crystal; space group; system; method; surface energy [J/m^2]
PaPtY; F-43m; (100) surface; ML-DFT-r2SCAN; 1.3
CoTi(PO4)2; P-1; (100) surface; ML-r2SCAN+U; 0.6
Sc5PtAl4; P4/mmm; (001) surface; ML-DFT-r2SCAN; 1.6
MgB₄O₇; Pmn2₁, No. 31; (010) surface plane; ML-DFT-r2SCAN; 0.9